Surrogate-model predictions

crystal, method, remark, work of separation [J/m²]
Fd-3m C(111) on Cmc21 Si2N2O(010), ML-estimated r²SCAN+rVV10, -, 3.5
Fm-3m LaSe(100) on F-43m AlAs(100), ML-estimated r²SCAN+rVV10, this method failed a lab check: work of separation, 1.17
Al(111) on top of Ni3Se2(11-20), ML-estimated r²SCAN+rVV10, -, 3.27
PdCoO2(01-12) on top of LiZnN(110), ML-estimated r²SCAN+rVV10, this method failed a lab check: work of separation, 1.15
NaMgAs(001) on top of CaGa2As2(11-20), ML-estimated r²SCAN+rVV10, -, 0.51
Zr5Si3(10-10) on top of cubic GaN(110), ML-estimated r²SCAN+rVV10, this method failed a lab check: work of separation, 3.47
Pnma Fe3C(010) on Pm-3m PrHg(111), ML-estimated r²SCAN+rVV10, -, 2.57
Fm-3m Cu(100) on R-3m Bi(0001), ML-estimated r²SCAN+rVV10, -, 1.21
Ir(111) on top of C-terminated Ti3AlC(001), ML-estimated r²SCAN+rVV10, "this method has passed no lab check, and failed one on pairs that react", 4.6
ZrRu(100) on top of WO3(001), ML-estimated r²SCAN+rVV10, this method failed a lab check: work of separation, 2.76
Os(0001) on top of SrSi6N8(010), ML-estimated r²SCAN+rVV10, this method failed a lab check: work of separation, 3.2
C2/c Ba2ZnO3(001) on P63mc GaN(10-10), ML-estimated r²SCAN+rVV10, -, 1.78
AuSn4(010) on top of Ca3SnO(100), ML-estimated r²SCAN+rVV10, this method failed a lab check: work of separation, 1.03
AlB2(0001) on top of Na2PtO2(011), ML-estimated r²SCAN+rVV10, this method failed a lab check: work of separation, 0.9
HoAs(100) on top of FeSe2(101), ML-estimated r²SCAN+rVV10, this method failed a lab check: work of separation, 1.17
MoP(10-11) on top of cubic HfO2(110), ML-estimated r²SCAN+rVV10, this method failed a lab check: work of separation, 1.74
ZrS(001) on top of HfB2(11-20), ML-estimated r²SCAN+rVV10, -, 2.37
I4/mcm Ta2B(001) on I-42d ZnGeAs2(100), ML-estimated r²SCAN+rVV10, this method failed a lab check: work of separation, 2.83
ZrAl3(001) on top of Cu2S(101), ML-estimated r²SCAN+rVV10, this method failed a lab check: work of separation, 1.79
Ag2BaSnSe4(001) on top of trigonal GeO2(10-11), ML-estimated r²SCAN+rVV10, -, 0.92
Pnma TcP3(100) on C2/c ZnSiO3(100), ML-estimated r²SCAN+rVV10, -, 0.87
P6/mmm ScB2(11-20) on P63/mmc Tb(10-11), ML-estimated r²SCAN+rVV10, -, 3.09
F-43m LuNiSb(100) on Pnma BaCeO3(010), ML-estimated r²SCAN+rVV10, -, 1.9
NbAs(001) on top of Gd2BiO2(101), ML-estimated r²SCAN+rVV10, -, 2.3